Estimates, from a fitted model

# ML-estimated unit-cell parameter a [Å]; ML-estimated heat of formation [eV atom⁻¹]
Ho2NiY4Ge2 (I4/mmm) 8.2, -0.68
Co₂₁.₅₂Ta₁.₄₈B₆ (Fm-3m) 11.2, -0.22
Sr₂P₂S₅ (P4₁2₁2) 9.5, -1.29
Na₂HfF₆ (P-31m) 5.75, -3.66
V₃Os (Pm-3n) 4.70, -0.35
Ba3Ta2Zn0.51Cd0.49O9 (P-3m1) 5.79, -3.12
BaBF₅ (P4/n) 7.2, -3.68
K₂BiPt (F-43m) 8.2, -0.41
NbGeSe (I4/mmm) 3.61, -0.70
ZrCu6Pd6 (P6/mmm) 5.30, -0.27
Ag₂CeSi (Fm-3m) 6.7, -0.40
RbNbMo₀.₀₃W₀.₉₇O₆ (Fd-3m) 10.8, -2.51
Nb₂In₀.₁₉Sn₀.₈₁C (P6₃/mmc) 3.28, -0.49
Zr₄.₁Ru₀.₉Pd₃ (P6₃/mcm) 5.51, -0.67
BaScFeAs₂ (I4/mmm) 4.21, -1.04
Ba₂CoO₂F₂ (I4/mmm) 3.99, -2.99
Co₁.₉Fe₀.₁CrGa (F-43m) 5.90, -0.18
Ba₂CaMnNb₂O₉ (P-3m1) 5.66, -3.10
Te₂PbCl₁₂ (R-3) 10.5, -0.71
CeSi₃Pt₅ (P6₃/m) 8.5, -0.93
AlInNiO₄ (R-3m) 4.20, -2.28
Sc₂OGe (F-43m) 4.18, -2.09
PrGa₁.₂₁Si₀.₇₉ (I4₁/amd) 4.26, -0.73
KMg₄P₃O₁₂ (I-42d) 8.8, -2.95